Machine-learning estimates, not calculations

When vacancy-mediated I diffusion on the As sublattice in GaAs (3+ charge state) is calculated with estimated HSE06 hybrid DFT, the migration barrier is 2.67 eV.